Estimates, from a fitted model

# ML-estimated electronic dielectric constant; ML-estimated thermal conductivity κ [W/(cm K)]; ML-estimated fundamental band gap [electron volts]; ML-estimated formation enthalpy [eV/atom]; ML-estimated Debye θ [K]
Sc2Te4O11 = 4.4, 0.0166, 3.78, -1.9, 299
CdO0.75Te0.25 = 7.1, 0.0239, 1.11, -1.1, 205
Dy2W2O7 = 5.5, 0.0377, 0.40, -2.9, 411
Zn4Fe3SnO9 = 4.3, 0.0364, 2.15, -1.7, 443
RbGaO2 = 2.9, 0.0424, 4.88, -2.1, 342
Ce3N4 = 11, 0.0456, 1.47, -1.6, 374
orthorhombic BiH3 (Pnma) = 6.7, 0.0372, 2.27, 0.27, 149
Li0.75Na0.25Cl = 2.6, 0.0275, 8.76, -2.1, 374
RbGaSe2 = 4.5, 0.0147, 2.71, -1.1, 174
P0.94Nb0.06F5 = 1.7, 0.0186, 5.40, -2.7, 216
Al0.1Ga0.9N = 5.0, 0.320, 3.55, -0.8, 638
MnH4 = 5.0, 0.086, 3.67, 0.01, 537
Ge2Bi2Te4S = 29, 0.0053, 0.44, -0.27, 171
cubic LiZnF3 (Pm-3m) = 2.1, 0.0414, 7.81, -2.8, 472
Cs0.25K0.75F = 2.0, 0.0187, 10.16, -2.9, 271
NaLaTl2Sb10S18 = 10, 0.0069, 1.52, -0.51, 201
Rb2PdCl4 = 2.6, 0.0115, 1.94, -1.6, 163
BiTeAsSe2 = 30, 0.0067, 0.34, -0.20, 183
AgSn0.59Sb0.41Se2 = 15, 0.00361, 0.81, -0.28, 170
Cs2Ge8O17 = 3.0, 0.0316, 4.78, -2.0, 409
Ca3Sn2O7 = 3.6, 0.0368, 4.64, -2.7, 526
Ba2Mg2Bi12O22 = 5.4, 0.0106, 2.82, -1.6, 243
Ca7Cd2B2Se8O28 = 3.2, 0.0125, 4.79, -2.0, 344
SrSn4HS2I5 = 7.0, 0.00424, 1.84, -0.71, 140
SrNi3Ti4O12 = 5.6, 0.0290, 2.23, -2.7, 629
RbFeBr3 = 3.3, 0.0081, 2.84, -1.3, 144
dichlorine trioxide (Cl2O3) = 3.2, 0.0240, 3.66, 0.01, 191
Al0.9In0.1N = 4.3, 0.189, 4.96, -1.5, 820
Cs5Bi2Br9Cl2 = 3.4, 0.00248, 2.77, -1.5, 115
LiCoAgF5 = 2.7, 0.0156, 2.67, -2.2, 293
Pb3NiTa2O9 = 5.8, 0.0161, 2.99, -2.1, 317
Sc0.32In0.13Al0.32Ga0.23N = 6.0, 0.0386, 3.34, -1.3, 642